Machine-learning estimates, not calculations

[surrogate r2SCAN+rVV10] silver(001) on Re-terminated rhenium diboride (0001) (remark: this method has passed no lab check, and failed one on pairs that react): work of separation = 3.03 J m-2
[surrogate r2SCAN+rVV10] sodium chloride (100) (Fm-3m) with a beryllium oxide (10-10) (P63mc) overlayer: work of separation = 0.32 J m-2
[surrogate r2SCAN+rVV10] lanthanum oxyfluoride (001) (P4/nmm) with a cadmium sulfide (110) (F-43m) overlayer: work of separation = 0.8 J m-2
[surrogate r2SCAN+rVV10] cesium dichloroiodide (10-11) (R-3m) with a LuMg(110) (Pm-3m) overlayer (remark: this method failed a lab check: work of separation): work of separation = 2.52 J m-2
[surrogate r2SCAN+rVV10] scandium(0001) on V-terminated trivanadium silicide (001) (remark: this method has passed no lab check, and failed one on pairs that react): work of separation = 3.48 J m-2
[surrogate r2SCAN+rVV10] thallium indium ditelluride (110) (I4/mcm) with an aluminum(111) (Fm-3m) overlayer (remark: this method failed a lab check: work of separation): work of separation = 0.8 J m-2
[surrogate r2SCAN+rVV10] indium fluoride (0001) (R-3c) with a Ti3AlC(111) (Pm-3m) overlayer (remark: this method failed a lab check: work of separation): work of separation = 3.17 J m-2
[surrogate r2SCAN+rVV10] PaAs2(001) (P4/nmm) with a dizirconium silicide (001) (I4/mcm) overlayer: work of separation = 3.07 J m-2